Properties predicted by machine learning:

compound  symmetry  case  method  remark  result
AgGaO$_{2}$  P$\bar{4}$m2, tetragonal  (111) face  ML-RPBE  -  E$_{ads}$(O) from RPBE 2.76 eV
a-Te$_{0.6}$Ge$_{0.29}$Ga$_{0.11}$  -  -  ML-r2SCAN+D3  a learned potential made the glass  predicted band gap excluding tail states 0.97 eV
AgScZrSe$_{4}$  Imma, orthorhombic  -  ML-r2SCAN+rVV10  -  predicted energy band gap 0.43 eV
Sb5O7Br  Pnn2  -  ML-HSE  -  predicted energy band gap 3.58 eV
amorphous SiO$_{2}$/HfO$_{2}$ gate stack with 75% Ag–25% Al oxide dipole layer  -  -  ML-r²SCAN  a learned potential made the glass; this method failed a lab check; the HfO2 is largely crystalline  threshold voltage shift ΔV$_{th}$ -0.799 V
Sr3ZrF10  Cmcm  -  ML-r²SCAN  -  static k value 10.0
Lu$_{2}$MgSc$_{6}$Ge$_{3}$  I4/mmm, tetragonal  -  ML-r²SCAN  -  B$_{0}$ 71 GPa
Mg$_{2}$OS  I$\bar{4}$2d, tetragonal  Mn dopant on a Mg site  ML-r2SCAN with HSE06 band edges  further charges may be stable  (+/0) charge transition level above the VBM 1.44 eV
amorphous Ti40Y33As27 oxide  -  -  ML-r²SCAN  a learned potential made the glass  formation energy -2.95 eV atom⁻¹
BaSrMnS$_{3}$  Pnma, orthorhombic  -  ML-r2SCAN+rVV10  -  conduction-band effective mass 0.70 m₀
Cu2ZnSnTe3S  Cm  Cu vacancy  ML-HSE  further charges may be stable  (0/-) charge transition level above the VBM 0.03 eV
a-Bi26.1Al6.4Ta5.3O62.1  -  -  ML-r2SCAN+rVV10  a learned potential made the glass  dens. 7.87 g/cm^3
YSeCl  Pnma, orthorhombic  -  ML-r2SCAN+rVV10  -  hole mass 0.81 m₀
junction between PbTi$_{0.75}$Zr$_{0.25}$O$_{3}$ and Na$_{0.5}$K$_{0.5}$SbO$_{3}$ (substrate: PbZr$_{0.25}$Ti$_{0.75}$O$_{3}$(001))  -  -  an ML model of a dielectric-dependent hybrid+SOC  this method failed a lab check  VBM of PbZr$_{0.25}$Ti$_{0.75}$O$_{3}$ relative to K$_{0.5}$Na$_{0.5}$SbO$_{3}$ 1.54 eV
GaSb/In0.9375Al0.0625As on InP(001)  -  -  ML-HSE06+SOC  this method failed a lab check  CBM of In$_{0.9375}$Al$_{0.0625}$As relative to GaSb -0.95 eV
EuGdAgTe$_{3}$  P2$_{1}$/m, monoclinic  (10$\bar{1}$) face  ML-RPBE  -  E$_{ads}$(C) from RPBE 4.40 eV
RhPb$_{2}$/4H-SiC(0001) interface  -  -  ML-r²SCAN  -  energy per unit interface area 1.17 J m⁻²
Rb$_{3}$BSe$_{3}$  P2$_{1}$/m, monoclinic  B interstitial  ML-r2SCAN+rVV10 with HSE06 band edges  further charges may be stable  (0/-) charge transition level above the VBM 2.10 eV
Ba5As4O15  P321  -  ML-r²SCAN  -  r2SCAN electronic dielectric constant 3.15
CuFe5Ni2O8  P31m  -  ML-HSE  -  predicted energy band gap 1.19 eV
La$_{3}$YTiIn$_{14}$  P4/mmm, tetragonal  -  ML-r²SCAN  -  unscreened plasma frequency 4.44 eV
Cs$_{2}$Na$_{2}$TiO$_{4}$  P1, triclinic  -  ML-r²SCAN  -  static k value 8.8
LaCu$_{2}$/AlN(0001) interface  -  -  ML-r2SCAN with HSE06 band edges  this method failed a lab check  Φ$_{Bn}$ 2.55 eV
junction between GaSb$_{0.625}$As$_{0.375}$ and Ge (substrate: InP(001))  -  -  ML-HSE06+SOC  this method failed a lab check  CBM of Ge relative to GaAs$_{0.375}$Sb$_{0.625}$ -0.33 eV